Neural-network predictions for possibly hypothetical materials (not calculations).

compound; symmetry; method; result
Ba2In8Ga4AgPd; P-4m2; ML-r²SCAN; ħω_p 4.17 eV
Sr3Al3CdCo3Ni; P4mm; ML-r²SCAN; ħω_p 2.44 eV
Dy3Y5Al3Bi; C2; ML-r2SCAN+rVV10; ħω_p 1.58 eV
Hf3Ti3Pd10Au20; C2/m; ML-r²SCAN; ħω_p 2.94 eV
CaRh2Cu4; I4/mmm; ML-r²SCAN; ħω_p 4.16 eV
Ti3Co5NiMo3; R-3c; ML-r²SCAN; ħω_p 2.34 eV
La9Y10ZnGa6Pb26; I4_1/a; ML-r²SCAN; ħω_p 2.29 eV
Fe2Pt2B; P4/mbm; ML-r²SCAN; ħω_p 4.51 eV
Sc4PtPd2Ag; R-3m; ML-r²SCAN; ħω_p 5.20 eV
FeTi4N5; R-3m; ML-r²SCAN; ħω_p 4.06 eV
Ca2Ni2In; C2/c; ML-r2SCAN, from the Fermi surface; mean plasma frequency 2.80 eV
Ca2Mg3Au; P6_3/mmc; ML-r²SCAN; ħω_p 4.14 eV